## Ca7ZnGa8Ni18 (No. 8)
ML-r2SCAN results
mean linear thermal expansion at 300 K: 13.2 ppm/K

## Y4Ti3Bi2As3 (No. 166)
ML-r²SCAN, quasi-harmonic to first order results
mean linear thermal expansion at 300 K by r2SCAN: 10.6 10⁻⁶/K

## K4Ag3O6 (No. 146)
ML-r²SCAN, quasi-harmonic to first order results
mean linear thermal expansion at 300 K by r2SCAN: 21.8 10⁻⁶/K

## LaY7V24 (No. 15)
ML-r2SCAN results
mean linear thermal expansion at 300 K: 9.6 ppm/K

## ZnMnCr4S8 (No. 216)
ML-r²SCAN+rVV10 results
mean linear thermal expansion at 300 K: 6.8 ppm/K

## Cr2S (P63/mmc)
ML-r2SCAN results
mean linear thermal expansion at 300 K: 15.9 ppm/K

## Ba2HfO4 (I4/mmm)
ML-r²SCAN, quasi-harmonic to first order results
mean linear thermal expansion at 300 K by r2SCAN: 9.4 10⁻⁶/K

## Si6As (No. 166)
ML-r²SCAN, quasi-harmonic to first order results
mean linear thermal expansion at 300 K by r2SCAN: 3.9 10⁻⁶/K

## PtZrO4 (No. 13)
ML-r²SCAN, quasi-harmonic to first order results
mean linear thermal expansion at 300 K by r2SCAN: 3.5 10⁻⁶/K

## Ti5Al9Co6Ir5 (Pm-3m)
ML-r²SCAN, quasi-harmonic to first order results
mean linear thermal expansion at 300 K by r2SCAN: 7.8 10⁻⁶/K

## LiAsO2 (No. 194)
ML-r2SCAN results
mean linear thermal expansion at 300 K: 25.4 ppm/K

## Mg5MnS6 (No. 12)
ML-r2SCAN results
mean linear thermal expansion at 300 K: 14.7 ppm/K